Estimated by a model fitted to DFT

orthorhombic nickel monosilicide (111)/cubic iron rhodium (110) interface by ML-r2SCAN+rVV10 -> work of separation per unit area 3.76 J/m^2